# Values estimated by a neural network for known or invented materials (not simulated directly)

According to ML-r²SCAN+rVV10, Cr and U on each other's sites in Tl2Cr2US6 in C2/m (charge: 0) has an energy required to interchange two atoms on nearby lattice sites of 0.97 eV.

At the ML-PBE0 level, Ba3Ga2SnWO10 in R-3 shows an ε∞ of 4.35.

At the ML model of the study of adsorption in HSE06 (starting from r²SCAN's structures) level, a (10-10)-oriented ZnNb4Te8 surface in P63/mmc shows an energy of hydrogen adsorption with the Heyd–Scuseria–Ernzerhof (HSE06) functional of -0.74 eV.

According to ML-r²SCAN, CaSe2O5 in P21/c has a static dielectric constant ε0 of 7.6.